Task: estimate the ML-r²SCAN result for Ca5Ge3C [Fm-3m].
Answer: interband imaginary permittivity ε″ at 5 eV 6.11

Task: estimate the ML-r²SCAN result for LaRhNpO [P4/nmm].
Answer: transverse speed of sound 1.84 km s⁻¹

Q: What does ML-r²SCAN give for HfTaAl6Fe6W [Fmmm]?
A: The density of states at the Fermi level with spin-orbit coupling is 0.479 per eV per atom.

Task: estimate the ML-r²SCAN result for LiNb3O8 [Ibam].
Answer: m_pol (holes) 5.4 m_e